Rough figures, taken from calculations and perturbed at random

{"formula": "monoclinic HfO2", "sg": "P21/c", "case": "nearest-neighbor pair of Nb at a Hf site and Mg on the Hf site", "xc": "approximate HSE06", "remark": "the host may rearrange around Mg_Hf–Nb_Hf(+1)", "binding energy (positive if they attract) (Mg_Hf(0) + Nb_Hf(+1) → Mg_Hf–Nb_Hf(+1)) [eV]": 0.37}
{"formula": "3C-SiC", "case": "nearest-neighbor pair of B on the Si site and B at a Si site", "xc": "approximate HSE06", "charge-conserving binding energy for B_Si(-1) + B_Si(-1) → B_Si–B_Si(-2) [eV]": -0.88}